Surrogate-model predictions

Q: What does surrogate HSE06 give for P on O's site next to Zr on Al's site in α-Al2O3 (space group R-3c) (remark: shallow levels aren't counted)?
A: The thermodynamic charge transition level (0/-1) from the valence band is 6.72 eV.

Q: What does estimated HSE06 give for the nearest-neighbour pair of a vacancy left by a missing O atom and W on the Hf sublattice in o-HfO2 (space group Pca21) (remark: shallow levels aren't counted)?
A: The -2/-3 thermodynamic level (from VBM) is 5.03 eV.